formula	symmetry	system	functional	remark	result
Sn2BeN2(100)	P-1	-	ML-RPBE	-	RPBE Ead(OH) 0.1 eV
MgGeN2(010) [Pna21] on a ZrSe2(0001) [P-3m1] substrate	-	-	ML-r2SCAN+rVV10	this method failed a lab check	work of separation W_sep 0.4 J/m2
Cu5Co3(111)	P4/mmm	-	ML-r2SCAN	-	work function φ 4.7 eV
HfVP3O12	R3c	-	ML-HSE06, on the structure from r2SCAN	-	electronic dielectric constant 3.5
Rh18Ir5Ag2Cr3Zr8(0001)	P3m1	-	ML-r2SCAN	-	work function φ 4.5 eV
In0.3125Ga0.6875As0.9375P0.0625/ZnSe0.5Te0.5 on In0.8125Al0.1875P(001)	-	-	ML-HSE06 + SOC	this method failed a lab check	barrier height for holes going from In0.3125Ga0.6875As0.9375P0.0625 to ZnSe0.5Te0.5 0.3 eV
HfNbSb4	P63mc	(11-22) surface	ML-PBEsol	-	surface energy per unit area 0.9 J/m2
HgZnTe (Hg fraction 0.5625)/InAlSb (In fraction 0.4375) heterojunction, coherently strained to (001)-oriented AlSb	-	-	ML-HSE06 + SOC	this method failed a lab check	barrier height for holes going from Hg0.5625Zn0.4375Te to In0.4375Al0.5625Sb -0.1 eV
SrMg3TiN4	Cm	neutral N vacancy, N-rich	ML-r2SCAN	-	E_f 4.0 eV
amorphous nickel-silicon-nitrogen (41 at.% Ni, 11 at.% Si and 48 at.% N)	-	-	ML-r2SCAN	a learned potential made the glass	density 5.2 g/cm3
SrAs2O6(11-22)	P63/mcm	-	ML-r2SCAN	-	ionisation energy 7.2 eV
β-Al0.75In0.5Ga0.75O3/β-Al0.5Ga1.5O3 on β-Al1.5In0.5O3(−201)	-	-	an ML model of a dielectric-dependent hybrid + SOC	this method failed a lab check	barrier height for holes going from β-Al0.75In0.5Ga0.75O3 to β-Al0.5Ga1.5O3 0.3 eV